Estimates for ideal, clean interfaces

FePt(001) (P4/mmm)/AlAs(110) (F-43m) interface / ML-predicted r2SCAN+rVV10 (remark: this method failed a lab check: work of separation) / ideal work of separation (W_sep): 2.8 J/m2
WP2(021) (Cmc21)/ZrH2(101) (I4/mmm) interface / ML-predicted r2SCAN+rVV10 / ideal work of separation (W_sep): 2.4 J/m2
Cr(100) (Im-3m)/TiB2(0001) (P6/mmm) interface / ML-predicted r2SCAN+rVV10 / ideal work of separation (W_sep): 5.6 J/m2
Pt6Si5(001) (P21/m)/In(110) (I4/mmm) interface / ML-predicted r2SCAN+rVV10 / ideal work of separation (W_sep): 2.3 J/m2
Pm-3m ErMg(100) on C2/c GdNbO4(110) / ML-predicted r2SCAN+rVV10 (remark: this method failed a lab check: work of separation) / ideal work of separation (W_sep): 2 J/m2
Cr(110) in contact with NiSi(111) (MnP type) / ML-predicted r2SCAN+rVV10 (remark: this method has passed no lab check, and failed one on pairs that react) / separation work: 4.2 J/m2
IrO2(110) (P42/mnm)/AuSn(10-11) (P63/mmc) interface / ML-predicted r2SCAN+rVV10 / ideal work of separation (W_sep): 2.3 J/m2
RbHoO2(0001) (R-3m)/KCuO2(110) (Cmcm) interface / ML-predicted r2SCAN+rVV10 / ideal work of separation (W_sep): 0.6 J/m2
Ni5Ge3(110) (C2)/Cd(10-11) (P63/mmc) interface / ML-predicted r2SCAN+rVV10 / ideal work of separation (W_sep): 2.2 J/m2
CaWO4(101) (I41/a)/AlTaO4(010) (Pbcn) interface / ML-predicted r2SCAN+rVV10 / ideal work of separation (W_sep): 1.1 J/m2
YbHg(110) (Pm-3m)/Zr2Ni(211) (I4/mcm) interface / ML-predicted r2SCAN+rVV10 / ideal work of separation (W_sep): 2.4 J/m2
Ag(110) (Fm-3m)/BeSe(110) (F-43m) interface / ML-predicted r2SCAN+rVV10 (remark: this method failed a lab check: work of separation) / ideal work of separation (W_sep): 0.7 J/m2